Rough figures, taken from calculations and perturbed at random

zincite (zinc(II) oxide), Mg_Zn–v_Zn pair by approximate DFT-HSE06 -> pair binding energy for (Mg_Zn–v_Zn)^+ formed from Mg_Zn^0 + v_Zn^+ (positive if bound) 0.4 eV
wurtzite AlN (P63mc), Ge on Al's site next to interstitial N by approximate DFT-HSE06 -> pair binding energy for p-type limit, EF = Ev (positive if bound) -1.7 eV
diamond (carbon), B_C–S_C pair by approximate DFT-HSE06 -> pair binding energy for (B_C–S_C)^0 formed from B_C^- + S_C^+ (positive if bound) 1.51 eV
diamond cubic silicon, Al_Si–Cr_i pair by approximate DFT-HSE06 -> pair binding energy for neutral defects (positive if bound) 1.53 eV
β-Ga2O3 (C2/m), Ca on Ga's site next to Li on Ga's site by approximate DFT-HSE06 -> pair binding energy for neutral defects (positive if bound) 1.39 eV
4H-SiC (P63mc), Ge on Si's site next to Sc on Si's site by approximate DFT-HSE06 -> pair binding energy for n-type limit, EF = Ec (positive if bound) 0.07 eV
beta-Si3N4 (P63/m), O on N's site next to a vacancy of Si by approximate DFT-HSE06 (remark: O_N–v_Si can rearrange into a lower defect; v_Si(-4) may not be converged; v_Si can rearrange into a lower defect) -> pair binding energy for (O_N–v_Si)^3- formed from O_N^+ + v_Si^4- (positive if bound) 4.66 eV
BN (F-43m), Mg on B's site next to a vacancy of B by approximate DFT-HSE06 (remark: Mg_B–v_B can rearrange into a lower defect) -> pair binding energy for (Mg_B–v_B)^- formed from Mg_B^- + v_B^0 (positive if bound) 0.09 eV